Task: estimate the ML-HSE06 result for rhombohedral Ca3LaSb3 (R-3).
Answer: estimated VBM–CBM gap 1.22 eV

Task: estimate the ML-r2SCAN with HSE06's shift result for amorphous tantalum magnesium barium calcium oxynitride (Ta0.64Mg0.17Ba0.1Ca0.09O1.474N0.324) (remark: a learned potential made the glass; this method failed a lab check).
Answer: estimated optical band gap Eg from the Tauc plot 3.94 eV

Task: estimate the ML-r2SCAN+rVV10 result for amorphous Si0.62Ba0.24Ge0.14O1.76 (remark: a learned potential made the glass).
Answer: Young's modulus E 55 GPa

Task: estimate the ML model of the study of adsorption in HSE06 (starting from r2SCAN's structures) result for orthorhombic SnMoO4 (0 1 0) (Pnna).
Answer: H adsorption energy (HSE06) -0.13 eV